Estimates, from a fitted model

# ML-estimated energy gap [eV]; ML-estimated linear thermal expansion coefficient [10⁻⁶/K]; ML-estimated compression modulus [GPa]; ML-estimated isotropic shear modulus [GPa]
Mg3Bi1.96O0.04 | 0.15, 21.9, 39, 14.0
Rb2W3S7 | 0.73, 17.3, 41, 22.0
Zn₀.₉₇Cd₀.₀₃S (#216) | 3.6, 7.0, 76, 32.1
Nb₂ZnS₆ (#12) | 1.1, 12.5, 45, 22.7
ScZn₂GaO₅ | 4.0, 6.7, 160, 61
Sr₁.₇Cu₀.₃LaSbO₆ | 2.7, 10.1, 130, 56
Zn₀.₂₂In₀.₇₈CuSe₂ (#122) | 1.1, 8.8, 58, 22.8
Rb₃AsO₃S | 3.7, 31.0, 25, 10.8
CeY₂Os₂S₉ | 0.78, 9.6, 80, 38.1
W(IO)₂ (#9) | 1.3, 19.6, 29, 16.1
RbNa₂Be₆B₅O₁₅ | 6.1, 15.4, 55, 38.6
NaCr(PS₃)₂ | 1.6, 18.5, 23, 12.1
Ba3In2F2S5 | 2.8, 15.1, 50, 25.3
Li₂CdSnO₀.₇S₃.₃ | 2.8, 10.0, 46, 18.3
DyCs₀.₀₅Cu₂.₉₅O₃ | 2.3, 10.1, 110, 32.3
PdSe₁.₇₅S₀.₂₅ | 0.63, 3.1, 41, 20.8